Neural-network predictions for possibly hypothetical materials (not first-principles results)

formula  symmetry  method  result
cubic ScB12(100)/cubic TiN(100) interface  -  ML-r2SCAN+rVV10  contact potential 2.16 eV
Sr2ZrIr3P4  P-4m2  ML-r²SCAN  rms Fermi velocity 5.09 ×10⁵ m/s